# Neural-network predictions for known or invented materials

GeO12P3Ta in R-3, (01-12) facet by ML-DFT (r2SCAN) -> ionization energy 8.86 eV
crystalline NiCa/amorphous Al2O3 interface by ML-DFT (r2SCAN) (remark: a learned potential made the glass) -> unrelaxed work of separation 2.82 J/m²